These calculated values have been blurred a little, so none is exact

Formula; System; Functional; (+2/+1) level measured from the valence band maximum [eV]
2H-AlN; Hf_Al-Hf_Al pair; approximate HSE06; 3.97